Q: What does ML-r2SCAN+U+rVV10 shifted to the HSE06 gap give for SrZnMo2F13 [P21]?
A: The birefringence at long wavelengths is 0.04.

Task: estimate the ML-r2SCAN shifted to the HSE06 gap + SOC result for H2Pb2AuSe2I2Br3 [C2/m].
Answer: birefringence at long wavelengths 0.6

Task: estimate the ML-r2SCAN shifted to the HSE06 gap result for VUFrO6 [#14].
Answer: birefringence at long wavelengths 0.06

Task: estimate the ML-r2SCAN shifted to the HSE06 gap result for PaCa3Na2S6 [#12].
Answer: birefringence at long wavelengths 0.04

Task: estimate the ML-r2SCAN shifted to the HSE06 gap result for clinokurchatovite (MgCaB2O5).
Answer: birefringence at long wavelengths 0.05

Task: estimate the ML-r2SCAN+U shifted to the HSE06 gap result for PdCrLi2O4 [#62].
Answer: birefringence at long wavelengths 0.4

Task: estimate the ML-r2SCAN+rVV10 shifted to the HSE06 gap result for Ta3InCdHgTl2O14 [#12].
Answer: birefringence at long wavelengths 0.07

Q: What does ML-r2SCAN shifted to the HSE06 gap give for ZnBeCaSi2As6 [#149]?
A: The birefringence at long wavelengths is 0.23.

Q: What does ML-r2SCAN+rVV10 shifted to the HSE06 gap give for Sr2SeTe [#160]?
A: The birefringence at long wavelengths is 0.027.

Task: estimate the ML-r2SCAN shifted to the HSE06 gap result for YRbCS3 [#12].
Answer: birefringence at long wavelengths 0.3

Task: estimate the ML-r2SCAN shifted to the HSE06 gap result for HPb3Se2ClO6 [C2/c].
Answer: birefringence at long wavelengths 0.08

Q: What does ML-r2SCAN shifted to the HSE06 gap + SOC give for Cs2GeCl4 [#42]?
A: The birefringence at long wavelengths is 0.13.

Task: estimate the ML-r2SCAN+rVV10 shifted to the HSE06 gap result for AgCa4AsSe2 [#139].
Answer: birefringence at long wavelengths 0.15

Q: What does ML-r2SCAN+rVV10 shifted to the HSE06 gap give for La2Te3 (dilanthanum tritelluride) [#148]?
A: The birefringence at long wavelengths is 0.05.

Q: What does ML-r2SCAN shifted to the HSE06 gap give for RuGaSrO6 [#15]?
A: The birefringence at long wavelengths is 0.4.

Q: What does ML-r2SCAN+U shifted to the HSE06 gap give for MoRbF6 [#148]?
A: The birefringence at long wavelengths is 0.013.